Li2CaV2O7 in P-1, triclinic by ML-r²SCAN -> 13 component of the elastic stiffness tensor in Voigt notation 38 GPa
Sc2NbIn3Tc4Ni5 in P4/mmm, tetragonal by ML-r²SCAN -> 13 component of the elastic stiffness tensor in Voigt notation 131 GPa
NbRhGe in Fmmm, orthorhombic by ML-r2SCAN+rVV10 -> 13 component of the elastic stiffness tensor in Voigt notation 152 GPa
BiMnWO6 in Cc, monoclinic by ML-r2SCAN+U -> 13 component of the elastic stiffness tensor in Voigt notation 58 GPa
Cr2HfTe4 in C2/m by ML-r²SCAN -> 13 component of the elastic stiffness tensor in Voigt notation 33 GPa
SrLa4Al3Zn2Si2Pd5 in R3, rhombohedral by ML-r²SCAN -> 13 component of the elastic stiffness tensor in Voigt notation 58 GPa
Lu16GeC3N8O4 in Cmme, orthorhombic by ML-r²SCAN -> 13 component of the elastic stiffness tensor in Voigt notation 85 GPa
Ge2Sb3AsPd6 in I4/mcm by ML-r²SCAN -> 13 component of the elastic stiffness tensor in Voigt notation 90 GPa
La3CrO7 in Cmcm, orthorhombic by ML-r²SCAN -> 13 component of the elastic stiffness tensor in Voigt notation 97 GPa
ZnTe3 in P2_1/m, monoclinic by ML-r2SCAN+rVV10 -> 13 component of the elastic stiffness tensor in Voigt notation 16 GPa
Hg5BiBr4 in R3, rhombohedral by ML-r2SCAN+rVV10 -> 13 component of the elastic stiffness tensor in Voigt notation 15 GPa
Ir2MnTiN4 in P2/m, monoclinic by ML-r²SCAN -> 13 component of the elastic stiffness tensor in Voigt notation 164 GPa
SrZnCuF7 in P2_1/c, monoclinic by ML-r2SCAN+U -> 13 component of the elastic stiffness tensor in Voigt notation 50 GPa
La5MnAgPdPt3 in P1, triclinic by ML-r²SCAN -> 13 component of the elastic stiffness tensor in Voigt notation 53 GPa
Rb2KAg9Au6 in Cmmm, orthorhombic by ML-r²SCAN -> 13 component of the elastic stiffness tensor in Voigt notation 46 GPa
La2Bi3SnGe4 in P63 by ML-r²SCAN -> 13 component of the elastic stiffness tensor in Voigt notation 36 GPa
Ti2Cu2Zn in I4/mmm, tetragonal by ML-r²SCAN -> 13 component of the elastic stiffness tensor in Voigt notation 115 GPa
Ta2Co3Rh3 in Pmmm by ML-r²SCAN -> 13 component of the elastic stiffness tensor in Voigt notation 188 GPa
BaSi2Sb in R-3m, rhombohedral by ML-r2SCAN+rVV10 -> 13 component of the elastic stiffness tensor in Voigt notation 28 GPa
Y4SiMnS2 in P2/m, monoclinic by ML-r²SCAN -> 13 component of the elastic stiffness tensor in Voigt notation 49 GPa
Ta2V2Sn2C3 in C2/m, monoclinic by ML-r²SCAN -> 13 component of the elastic stiffness tensor in Voigt notation 96 GPa
CoIrSn4 in P4/mmm by ML-r²SCAN -> 13 component of the elastic stiffness tensor in Voigt notation 86 GPa
ZnRuGeO4 in Imma, orthorhombic by ML-r2SCAN+U -> 13 component of the elastic stiffness tensor in Voigt notation 157 GPa
palmierite (K2Pb(SO4)2) by ML-r²SCAN -> 13 component of the elastic stiffness tensor in Voigt notation 30 GPa
TbCo2Si2 in I4/mmm, tetragonal by ML-r²SCAN -> 13 component of the elastic stiffness tensor in Voigt notation 95 GPa
Hf2NbRh in P4/mmm by ML-r²SCAN -> 13 component of the elastic stiffness tensor in Voigt notation 127 GPa
Ti4SiB2As in P-6m2, hexagonal by ML-r²SCAN -> 13 component of the elastic stiffness tensor in Voigt notation 102 GPa
Ca2CoPd2 in Immm, orthorhombic by ML-r²SCAN -> 13 component of the elastic stiffness tensor in Voigt notation 44 GPa
LiSrGaAl2N4 in P-1 by ML-r²SCAN -> 13 component of the elastic stiffness tensor in Voigt notation 71 GPa
Ti3N in P6_322, hexagonal by ML-r²SCAN -> 13 component of the elastic stiffness tensor in Voigt notation 105 GPa
Hf2Cr2Co2Si5 in Ibam, orthorhombic by ML-r²SCAN -> 13 component of the elastic stiffness tensor in Voigt notation 82 GPa
ScNi4Al3 in P4/mmm, tetragonal by ML-r²SCAN -> 13 component of the elastic stiffness tensor in Voigt notation 129 GPa